Task: estimate the ML-r2SCAN+rVV10 result for Hf0.79Si0.21O1.69N0.21 glass (remark: a learned potential made the glass).
Answer: E-modulus 137 GPa

Task: estimate the ML-r2SCAN+rVV10 result for Si0.65B0.35O0.53N0.86 glass (remark: a learned potential made the glass).
Answer: E-modulus 153 GPa

Q: What does ML-r2SCAN+rVV10 give for In2O3-ZnO-SnO2 glass (41.8 mol% In2O3 and 5.7 mol% SnO2, balance ZnO) (remark: a learned potential made the glass)?
A: The E-modulus is 105 GPa.

Q: What does ML-r2SCAN+rVV10 give for Se52Ge31Sb17 glass (remark: a learned potential made the glass)?
A: The E-modulus is 24.6 GPa.

Q: What does ML-r2SCAN+rVV10 give for amorphous Nb62As38 oxynitride with 5% N (remark: a learned potential made the glass)?
A: The E-modulus is 61 GPa.

Task: estimate the ML-r2SCAN+rVV10 result for In2O3-SiO2-ZnO-HfO2 glass (molar ratio 39.9:25.2:21:14) (remark: a learned potential made the glass).
Answer: E-modulus 102 GPa

Task: estimate the ML-r2SCAN+rVV10 result for In2O3-HfO2 glass (molar ratio 47.1:52.9) (remark: a learned potential made the glass).
Answer: E-modulus 118 GPa

Q: What does ML-r2SCAN+rVV10 give for amorphous Ti31Si27W22Nb20 oxide (remark: a learned potential made the glass)?
A: The E-modulus is 58 GPa.